The numbers that follow are not calculations or measurements: all are machine-learned estimates of what the specified method would give. Some random noise has been added.

What does ML-predicted HSE06 give for the pair dissociation energy (energy needed to split the neutral pair into isolated neutral defects) of a single C atom replacing S and the W adatom on neighbouring sites in monolayer WS2? 2.0 eV.
With exchange and correlation described by ML-predicted HSE06, the defect-pair binding energy (all species neutral, positive for attraction) for an added Cu atom on top of the layer as a nearest neighbour of an added W atom on top of the layer in monolayer WS2 is about 0.7 eV.
Within the ML-predicted HSE06 approximation, the binding energy (separated minus paired, all defects neutral) for rutile SnO2 with the Zn_i defect sitting right next to interstitial Ag takes the value 0.7 eV.
[ML-predicted HSE06] The neutral-pair binding energy for a complex of a vacancy on the O sublattice and an extra Cr atom between lattice sites at nearest-neighbour separation in rock-salt MgO is 3.78 eV.
[ML-predicted HSE06] The neutral binding energy (referenced to the two isolated neutral defects, positive if pairing is favoured) for substitutional Ag on the Ga site as a nearest neighbour of one Zn atom in an interstitial position in wurtzite GaN is 4.8 eV.
ML-predicted HSE06 puts the binding energy (cost of moving the two defects far apart, all species neutral) for HfSiO4 (I41/amd) containing Sc substituting for Si and the Si monovacancy as nearest neighbours at 1.5 eV.
If you need the neutral-pair binding energy for the nearest-neighbour configuration of one Sb atom in place of a host Zn atom and Bi on the Zn sublattice in ZnO, ML-predicted HSE06 gives 1.3 eV.
